Calculated results with some random noise added

* 2H-MoS₂ (P6₃/mmc, no. 194), Re-Se pair (ReMo–SeS): approximate HSE (remark: the donor level of Re_Mo is probably too deep) pair binding energy (> 0 is attractive) for Re_Mo• + Se_S× ⇌ (Re_Mo–Se_S)• 0.14 eV
* monoclinic HfO2 (P21/c), C on O's site next to interstitial Cu: approximate HSE (remark: C_O–Cu_i(+7) may not be converged; C_O–Cu_i(+5) may not be converged; a level of C_O–Cu_i may be missing) trap level Et − Ev (+7/+5) 1.75 eV
* ordered Hf₀.₅Zr₀.₅O₂ (Pc, no. 7), C-Y pair (CO–YHf), atomically ordered alloy: approximate HSE trap level Et − Ev (−1/−2) 3.43 eV
* 4H-SiC, N-O pair (NC–OC): approximate HSE trap level Et − Ev (+1/−1) 2.88 eV
* α-CaF₂, vacancy-H pair (v_F–Hᵢ): approximate HSE (remark: the atom fills the vacancy) pair binding energy (> 0 is attractive) for v_F• + Hᵢ′ ⇌ (v_F–Hᵢ)× 2.09 eV
* corundum (Al₂O₃), Ca-Y pair (CaAl–YAl): approximate HSE pair binding energy (> 0 is attractive) for Ca_Al• + Y_Al× ⇌ (Ca_Al–Y_Al)• 0 eV
* cubic diamond (C), Al-Si pair (AlC–SiC): approximate HSE pair binding energy (> 0 is attractive) for neutral defects -1.51 eV
* Si2N2O (Cmc21), Co migration by the interstitial mechanism, orthorhombic, charge +1, unpaired electrons: 2: approximate r²SCAN [0 0 1] migration barrier 0.07 eV
* GaN, O-H pair (O_N–Hᵢ): approximate HSE trap level Et − Ev (+2/0) 2.13 eV
* GaAs, Ga-In pair (GaAs–InGa): approximate HSE pair binding energy (> 0 is attractive) for Ga_As× + In_Ga× ⇌ (Ga_As–In_Ga)× 0.12 eV
* Ge, As-Sb pair (AsGe–SbGe): approximate HSE pair binding energy (> 0 is attractive) for As_Ge• + Sb_Ge• + 2 e⁻ ⇌ (As_Ge–Sb_Ge)× -0.31 eV
* rutile GeO2 (P42/mnm), N on O's site next to a vacancy of O: approximate HSE pair binding energy (> 0 is attractive) for neutral defects 0.69 eV
* alpha-quartz SiO₂ (P3₂21, no. 154), Al-Sn pair (AlSi–SnSi): approximate HSE (remark: some electrons of Al_Si–Sn_Si(-2) may be the host's own) trap level Et − Ev (−1/−2) 6.91 eV
* HfSiO4 (I41/amd), Ti on Hf's site next to interstitial H: approximate HSE pair binding energy (> 0 is attractive) for Ti_Hf′ + Hᵢ′ ⇌ (Ti_Hf–Hᵢ)′′ -0.21 eV
* β-Ga2O3 (C2/m), Hf on Ga's site next to Sn on Ga's site: approximate HSE pair binding energy (> 0 is attractive) for Fermi level in the middle of the gap -0.49 eV
* MgO (Fm-3m), Al on Mg's site next to interstitial H: approximate HSE pair binding energy (> 0 is attractive) for Fermi level at the valence band maximum -0.45 eV
* rhombohedral LaAlO₃, migration of the Ni interstitial, q=+2: approximate HSE (remark: At the highest saddle the closed shell isn't the lowest electronic state; If the spin changes on the way, to 2 unpaired electrons, the barrier in r2SCAN could be as low as 2.36 eV; If the spin changes on the way, to 2 unpaired electrons, the barrier in HSE06 could be as low as 2.08 eV) [1 2 1̄] migration barrier 3.09 eV
* Si, Pt-C pair (Pt_Si–Cᵢ): approximate HSE (remark: Pt_Si–C_i can rearrange into a lower defect) pair binding energy (> 0 is attractive) for Fermi level at the valence band maximum 0.8 eV
* Sc2O3 (Ia-3), Ti migration by the vacancy mechanism, bixbyite, on Sc's site, paired with a vacancy of Sc, charge -2: approximate HSE 3D migration barrier 2.66 eV
* AlAs, Si-vacancy pair (SiAl–VAl): approximate HSE (remark: Si_Al–v_Al can rearrange into a lower defect; v_Al can rearrange into a lower defect) pair binding energy (> 0 is attractive) for neutral defects 2.08 eV
* CdTe, diffusion of the Zn_Cd-v_Cd complex, q=-2: approximate HSE 3D migration barrier 1.39 eV
* Rh, vacancy-mediated vanadium diffusion on the Rh sublattice: approximate r²SCAN 3D migration barrier 1.52 eV
* InGaZnO₄ (P2/m, no. 10), N-vacancy pair (NO–VIn), atomically ordered alloy: approximate HSE (remark: N_O–v_In(+4) may not be converged; N_O–v_In(+2) may not be converged) trap level Et − Ev (+4/+2) 0.53 eV
* monoclinic ZrO2 (P21/c), C on O's site next to Cl on O's site: approximate HSE (remark: a level of C_O–Cl_O may be missing) pair binding energy (> 0 is attractive) for C_O′′ + Cl_O× ⇌ (C_O–Cl_O)′′ 0.35 eV